# Output of a DFT surrogate for known or invented materials (not calculations)

| compound | symmetry | system | functional | remark | result |
|---|---|---|---|---|---|
| cubic RhSbSe | P213 | - | ML-r²SCAN+rVV10 | - | estimated bandgap 0.9 eV |
| boron aluminum oxynitride glass (B0.7Al0.3O0.6N0.6) | - | - | ML-r²SCAN+rVV10 | a learned potential made the glass | formation energy relative to the pure elements -1.8 eV/atom |
| C13H13AgN4O3S | P-1 | - | ML-r²SCAN+U | - | shear modulus of elasticity 6 GPa |
| triclinic BiS2F6 | P-1 | (10-1) slab | ML-r²SCAN+rVV10 | - | specific surface energy 0.2 J/m^2 |
| β-(AlxIn1−x)2O3 (x = 0.75)–β-AlInxGa1−xO3 (x = 0.5) heterointerface, coherently strained to (010)-oriented β-Al0.5Ga1.5O3 | - | - | an ML model of a dielectric-dependent hybrid + SOC | this method failed a lab check | conduction band discontinuity ΔE_c (positive if higher in β-AlIn0.5Ga0.5O3) -0.8 eV |
| rhombohedral Mn2PtBr6 (manganese platinum bromide) | R-3 | - | ML-r²SCAN+rVV10 | - | ΔH_f -0.9 eV/atom |
| orthorhombic Na8Ca4Ce3PaF32 | Pna21 | - | ML-r2SCAN | - | estimated bandgap 0.3 eV |
| tetragonal Hf2GeN4 | P4122 | - | ML-r2SCAN | - | estimated bandgap 0.7 eV |
| silicon aluminum boron oxynitride glass (Si0.67Al0.24B0.09O1.523N0.208) | - | - | ML-r²SCAN+rVV10 | a learned potential made the glass | mass per unit volume 2.4 g/cm³ |
| trigonal Ca4Gd7Th7GeBi15 | P3m1 | - | ML-r2SCAN | - | ΔH_f -1.0 eV/atom |
| orthorhombic Mg-Co-Ni compound MgCoNi | Amm2 | - | ML-r2SCAN | - | shear modulus of elasticity 62 GPa |
| a-ZrO2 covered by Hf3Ga | - | - | ML-r2SCAN | a learned potential made the glass; this method failed a lab check | effective work function (EWF) 3.7 eV |